Neural-network predictions for known or invented materials:

When BiSrS2Br in C2/m is calculated with ML-r²SCAN, the width of the largest phonon bandgap is 9 cm^-1.

When CsTiSe2S in P-1, triclinic is calculated with ML-r2SCAN+rVV10, the width of the largest phonon bandgap is 30 cm^-1.

When MgNiSb2O7 in P-1, triclinic is calculated with ML-r2SCAN+U, the width of the largest phonon bandgap is 11 cm^-1.

When Cu2TlSbS4 in I-42m is calculated with ML-r²SCAN, the width of the largest phonon bandgap is 57 cm^-1.

We ran ML-r²SCAN on BaCuBiPtAu in I4/mmm, tetragonal and found that its width of the largest phonon bandgap is 5 cm^-1.

We ran ML-r²SCAN on Zr5Si3 in P63/mcm and found that its width of the largest phonon bandgap is 19 cm^-1.

When samarium oxide in P2_1/c, monoclinic is calculated with ML-r²SCAN, the width of the largest phonon bandgap is 11 cm^-1.

When Zn3BiInO6 in R-3c, rhombohedral is calculated with ML-r²SCAN, the width of the largest phonon bandgap is 6 cm^-1.

When BiTlIrO6 in P-31c is calculated with ML-r²SCAN, the width of the largest phonon bandgap is 53 cm^-1.

When Mg3(BiH4)3(BiSe3) in Cmc2_1, orthorhombic is calculated with ML-r²SCAN, the width of the largest phonon bandgap is 795 cm^-1.

When Li2Mg2P3O9N in P2_13, cubic is calculated with ML-r²SCAN, the width of the largest phonon bandgap is 196 cm^-1.

When NdZnB5O10 in P2_1/c, monoclinic is calculated with ML-r²SCAN, the width of the largest phonon bandgap is 32 cm^-1.

When Zr2SnSe5 in Cm, monoclinic is calculated with ML-r²SCAN, the width of the largest phonon bandgap is 0 cm^-1.

We ran ML-r2SCAN+rVV10 on Sr2YSe3 in C2/m, monoclinic and found that its width of the largest phonon bandgap is 0 cm^-1.

When InMo2O6 in P-1, triclinic is calculated with ML-r2SCAN+U, the width of the largest phonon bandgap is 6 cm^-1.

When Cu2MoO5 in C2/m, monoclinic is calculated with ML-r²SCAN, the width of the largest phonon bandgap is 207 cm^-1.

We ran ML-r²SCAN on SrGd2O(BO3)2 in R32 and found that its width of the largest phonon bandgap is 258 cm^-1.

When Li2AgSbTe4 in Pmc2_1, orthorhombic is calculated with ML-r²SCAN, the width of the largest phonon bandgap is 74 cm^-1.

When CaPd(SO4)2 in C2/m, monoclinic is calculated with ML-r²SCAN, the width of the largest phonon bandgap is 240 cm^-1.

When FeCoSi in P3m1, trigonal is calculated with ML-r²SCAN, the width of the largest phonon bandgap is 7 cm^-1.

When cadmium telluride in F-43m, cubic is calculated with ML-r2SCAN+rVV10, the width of the largest phonon bandgap is 14 cm^-1.

We ran ML-r²SCAN on SrMgP3O2N5 in P2_1/c, monoclinic and found that its width of the largest phonon bandgap is 71 cm^-1.

We ran ML-r²SCAN on KBAsO4F in Cc and found that its width of the largest phonon bandgap is 140 cm^-1.

When Na2ZnCl4 in Pnma is calculated with ML-r²SCAN, the width of the largest phonon bandgap is 27 cm^-1.